Estimates, from a fitted model

# ML-estimated lattice constant a [Å]; ML-estimated heat of formation [eV per atom]
Sr2PBr (#166) = 4.443 -1.82
CeBr2 (#194) = 4.211 -2.07
Sr2Co2Ni(SeO)2 (#139) = 3.922 -1.50
K6FeS4 (#186) = 10.28 -1.25
La10Al5I4 (I4/mcm) = 6.94 -0.88
TlGaSe1.8O0.2 (#122) = 8.91 -0.68
Ge4(Fe2S)3 (#216) = 5.985 -0.31
Na6VO5Cl (#216) = 8.54 -2.11
MnAl2Rh (Fm-3m) = 5.703 -0.65
InFeSeCl4 (#82) = 9.35 -1.07
GeSnBi2S5 (P-3m1) = 4.265 -0.42
K2LuO15Ta5 (P4/mbm) = 7.24 -3.13
TlPtN3O6 (#200) = 8.33 -0.33
Pt1.9Mn0.1Si (#189) = 7.40 -0.67
Fe2BiO4F (P32) = 6.260 -1.72
BaY2Cr2O7 (#139) = 4.265 -3.19
TiPt4 (I4/m) = 5.355 -0.62
LiAl0.75Co0.25O2 (R-3m) = 3.472 -2.71
Ba0.3Sr2.7Ir2O7 (#139) = 4.749 -2.10
DyRu4P12 (#204) = 8.04 -0.67
GeMnAs (#216) = 4.691 -0.19
Mg2LaTa2O7 (#139) = 4.348 -3.15
Na0.01Li0.99NiO2 (R-3m) = 2.905 -1.53
MnCo1.4Fe0.6Ge (#225) = 5.716 -0.28
Tl2CdSnSe4 (#121) = 8.12 -0.49
CsPd2As2 (#139) = 4.517 -0.53
NiAlBi3S7 (P63) = 7.61 -0.56
Co2Mo (#194) = 4.741 -0.04
BaScCo4Se7 (#159) = 7.91 -0.90
K3Y2Cl9 (P63/mmc) = 8.55 -2.50
TbN0.444Ni0.296Bi1.9 (#129) = 5.289 -0.67
Rh0.6Ir0.4Se1.63 (#164) = 4.749 -0.46